Estimated by a model fitted to DFT

Within ML-estimated r2SCAN+rVV10, Cmcm SrSn(010) on P63mc InN(11-20) (remark: this method failed a lab check: work of separation) is found to have an interfacial work of separation of 1.1 J m-2.
a cubic TbHg(100)/tetragonal NbIr(100) stack was studied in ML-estimated r2SCAN+rVV10, where its interfacial work of separation equals 3.8 J m-2.
a cubic PaIr$_{3}$(100)/rhombohedral PtCoO$_{2}$(01-12) stack was studied in ML-estimated r2SCAN+rVV10, where its interfacial work of separation equals 3.3 J m-2.
Fm-3m Pt(110) on R-3m LiCoO2(10-14) was studied in ML-estimated r2SCAN+rVV10 (remark: this method failed a lab check: work of separation), where its interfacial work of separation equals 2 J m-2.
a cubic ThGe(100)/cubic SrMg(100) stack was studied in ML-estimated r2SCAN+rVV10, where its interfacial work of separation equals 1.6 J m-2.
Within ML-estimated r2SCAN+rVV10, an orthorhombic GeSe(001)/rhombohedral NaHF$_{2}$(11-20) stack is found to have an interfacial work of separation of 0.2 J m-2.
Within ML-estimated r2SCAN+rVV10, a hexagonal Zr$_{2}$InN(0001)/tetragonal Sn(100) stack is found to have an interfacial work of separation of 3.4 J m-2.
Fm-3m PaN(100) on R3m GeTe(11-20) was studied in ML-estimated r2SCAN+rVV10 (remark: this method failed a lab check: work of separation), where its interfacial work of separation equals 1.5 J m-2.